Q: What does ML-r2SCAN+rVV10 give for Sn0.6Al0.16Si0.14In0.1O1.87 glass (remark: a learned potential made the glass)?
A: The Young's modulus (Y) is 120 GPa.

Q: What does ML-r2SCAN+U give for monoclinic BiF6RbSr (Cm) (remark: without LO-TO splitting)?
A: The maximum zone-center phonon frequency (no LO-TO splitting) is 407 1/cm.

Q: What does ML-r2SCAN with HSE06 band edges give for Zr3Si2 on top of ZnSe(110) (remark: this method failed a lab check)?
A: The barrier height Φ_Bn is 0.6 eV.

Task: estimate the ML-r2SCAN+rVV10 result for the molybdite-type MoO3(100)–Zn(0001) interface (remark: this method failed a lab check).
Answer: work of separation W_sep 0.6 J m-2

Q: What does ML-r2SCAN+rVV10 give for the (011) surface of Tl2ZnAl2S5 (C222)?
A: The surface formation energy is 0.5 J m-2.

Q: What does ML-DFT-r2SCAN give for the Ga_Cr + Cr_Ga antisite pair in rhombohedral AlCr4GaS9 (R3m) (charge: 0)?
A: The total energy change on exchanging the positions of two nearby atoms is 1.3 eV.

Task: estimate the ML-r2SCAN with HSE06 band edges result for strontium on the rubidium site in tetragonal F5Rb3Zn (I4/mcm) (remark: further charges may be stable).
Answer: (+1/0) donor level above the valence band 6.0 eV

Q: What does ML-r2SCAN+rVV10 give for monolayer TiS3 on Pd(111)?
A: The rigid work of separation is 1.7 J m-2.

Q: What does ML-r2SCAN+rVV10 give for orthorhombic Cu3Sn(001)/tetragonal ScVO4(101) (remark: this method failed a lab check)?
A: The work of separation W_sep is 0.6 J m-2.

Task: estimate the ML-r2SCAN+rVV10 result for monoclinic F12In3NaTl2 (P2_1/c).
Answer: G-modulus 19 GPa

Task: estimate the ML-RPBE result for the (101) facet of monoclinic Cu3Ir4Zn (Pm).
Answer: adsorption energy of CO calculated with the RPBE functional -1.9 eV

Task: estimate the ML-DFT-HSE06 result for Al0.63Si0.37O1.69 glass (remark: a learned potential made the glass).
Answer: estimated band gap including tail states 5.6 eV

Task: estimate the ML-DFT-r2SCAN result for crystalline Mo3ScN4/a-HfO2 (remark: a learned potential made the glass; this method failed a lab check).
Answer: WF_eff 3.8 eV

Task: estimate the ML-r2SCAN+rVV10 result for HgInGaSe4 (I-4).
Answer: hole effective mass 0.7 m₀

Q: What does ML-DFT-r2SCAN give for trigonal FeO5PPb (P3_121)?
A: The hole effective mass is 4 m₀.

Task: estimate the ML-DFT-r2SCAN result for monoclinic F13K5Mo3Ni3O12 (C2).
Answer: optical dielectric constant 2.8